orthorhombic PrPt2B2 (Fddd, No. 70) by ML-r2SCAN → reflectance at the dip 37 %
orthorhombic Mg8RhPd2 (Immm, No. 71) by ML-r2SCAN → reflectance at the dip 52 %
TiNb3Al2Ir2 (P-3m1) by ML-r2SCAN → reflectance at the dip 52 %
orthorhombic La15Y5Te16Pd4 (Pbam, No. 55) by ML-r²SCAN+rVV10 → reflectance at the dip 22 %
tetragonal ScHf2Ga9 (P4/mmm, No. 123) by ML-r2SCAN → reflectance at the dip 57 %
orthorhombic Sc5As2Se (Pnma, No. 62) by ML-r²SCAN+rVV10 → reflectance at the dip 31 %
tetragonal SbSe2 (P4_2/mnm, No. 136) by ML-r2SCAN → reflectance at the dip 40 %
tetragonal Ti5TaPd4 (P4/mmm, No. 123) by ML-r2SCAN → reflectance at the dip 43 %
rhombohedral Rh10SiP4 (R-3m, No. 166) by ML-r2SCAN → reflectance at the dip 42 %
tetragonal Ag5Al4Ga (P4/mmm, No. 123) by ML-r2SCAN → reflectance at the dip 72 %
Ti2Al3Zn (P4/mmm) by ML-r2SCAN → reflectance at the dip 47 %
tetragonal YMo2Si2C (P4/mmm, No. 123) by ML-r2SCAN → reflectance at the dip 44 %
tetragonal YZrP (I4/mmm, No. 139) by ML-r2SCAN → reflectance at the dip 38 %
tetragonal Ta3Bi (P4/nmm, No. 129) by ML-r²SCAN+rVV10 → reflectance at the dip 46 %
tetragonal CMg4Rh15 (P4/mmm, No. 123) by ML-r2SCAN → reflectance at the dip 60 %
rhombohedral Y4In5Fe2 (R3m, No. 160) by ML-r2SCAN → reflectance at the dip 49 %
hexagonal Ta4AlC2As (P-6m2, No. 187) by ML-r2SCAN → reflectance at the dip 45 %
orthorhombic LaZr2Pt5 (Pbam, No. 55) by ML-r2SCAN → reflectance at the dip 46 %
trigonal Y2HfMg2Al8Ga4Rh3 (P31m, No. 157) by ML-r2SCAN → reflectance at the dip 50 %
orthorhombic SrCo2SiC (Cmcm, No. 63) by ML-r2SCAN → reflectance at the dip 44 %
trigonal Nb14Zn3In4Mo (P-3m1, No. 164) by ML-r2SCAN → reflectance at the dip 53 %
tetragonal Dy3Au2Zn (P4/mmm, No. 123) by ML-r2SCAN → reflectance at the dip 38 %
tetragonal YMg2Co2 (I4/mmm, No. 139) by ML-r2SCAN → reflectance at the dip 54 %
orthorhombic TiRhP2 (Pnma, No. 62) by ML-r2SCAN → reflectance at the dip 46 %